Machine-learning estimates, not calculations

* TaN(10-10) [P-6m2]/AgScSe2(10-10) [P-3m1] interface: estimated r2SCAN+rVV10 (remark: this method failed a lab check: work of separation) work of separation 0.35 J/m²
* TaSi2(0001) [P6422]/Cu3Sn(100) [Pmmn] interface: estimated r2SCAN+rVV10 work of separation 2.93 J/m²
* Sr4As2O(001) [I4/mmm]/MgSc2S4(100) [Fd-3m] interface: estimated r2SCAN+rVV10 work of separation 0.72 J/m²
* Ti2C(111) [Fd-3m]/HfO2(101) [P42/nmc] interface: estimated r2SCAN+rVV10 (remark: this method failed a lab check: work of separation) work of separation 3.41 J/m²
* V3Ge(100) [Pm-3n]/KErS2(0001) [R-3m] interface: estimated r2SCAN+rVV10 (remark: this method failed a lab check: work of separation) work of separation 0.39 J/m²
* CaMg2N2(0001) [P-3m1]/KLaTe2(0001) [R-3m] interface: estimated r2SCAN+rVV10 work of separation 0.26 J/m²
* Ti3AlC2(0001) [P63/mmc]/LuRh2(100) [Fd-3m] interface: estimated r2SCAN+rVV10 work of separation 4.27 J/m²
* RuO2(100) [P42/mnm]/PdSb2(110) [Pa-3] interface: estimated r2SCAN+rVV10 work of separation 1.74 J/m²
* HfC(100) [Fm-3m]/Pt3Si(10-1) [C2/m] interface: estimated r2SCAN+rVV10 work of separation 2.84 J/m²
* CrO2(100) [P42/mnm]/ScPO4(100) [I41/amd] interface: estimated r2SCAN+rVV10 (remark: this method failed a lab check: work of separation) work of separation 0.68 J/m²
* Ta2Se(001) [P4/nmm]/ScAs(100) [Fm-3m] interface: estimated r2SCAN+rVV10 work of separation 0.43 J/m²
* Ru2Si(010) [Pnma]/InGaAs2(100) [P-4m2] [zincblende (110)] interface: estimated r2SCAN+rVV10 (remark: this method failed a lab check: work of separation) work of separation 2.29 J/m²
* I4/mcm Co2B(110) on P42/nmc ZrO2(101): estimated r2SCAN+rVV10 (remark: this method failed a lab check: work of separation) work of separation 2 J/m²
* Ti5Al2C3(0001) [R-3m]/Cr(111) [Im-3m] interface: estimated r2SCAN+rVV10 work of separation 3.39 J/m²
* P21/m Zn3Mo2O9(001) on P41212 TeO2(110): estimated r2SCAN+rVV10 work of separation 0.93 J/m²
* Pt(001) on an AlF3(10−10) substrate: estimated r2SCAN+rVV10 (remark: this method failed a lab check: a work of adhesion's change between two substrates) work of separation 0.23 J/m²
* W(110) [Im-3m]/Sr2NI(0001) [R-3m] interface: estimated r2SCAN+rVV10 (remark: this method failed a lab check: work of separation) work of separation 0.36 J/m²
* Hf(0001) on ZnO(11−20) (wurtzite structure): estimated r2SCAN+rVV10 (remark: this method failed a lab check: a work of adhesion's change between two substrates) work of separation 3.84 J/m²
* Ti9Se2(010) [Pbam]/Sr3SiO(100) [Pnma] interface: estimated r2SCAN+rVV10 (remark: this method failed a lab check: work of separation) work of separation 1.52 J/m²
* NdS(100) [Fm-3m]/AgLaOS(001) [P4/nmm] interface: estimated r2SCAN+rVV10 (remark: this method failed a lab check: work of separation) work of separation 1.55 J/m²
* CaSnO3(001) [Pnma]/La3TaO7(001) [Cmcm] interface: estimated r2SCAN+rVV10 work of separation 1.51 J/m²
* LaNi2(100) [Fd-3m]/ScB2(11-20) [P6/mmm] interface: estimated r2SCAN+rVV10 work of separation 3.49 J/m²
* Mg(0001) [P63/mmc]/Ba2ZnSb2(110) [Ibam] interface: estimated r2SCAN+rVV10 (remark: this method failed a lab check: work of separation) work of separation 0.52 J/m²
* ZrRh3(111) [Pm-3m]/Pt2B(0001) [P63/mmc] interface: estimated r2SCAN+rVV10 work of separation 4.2 J/m²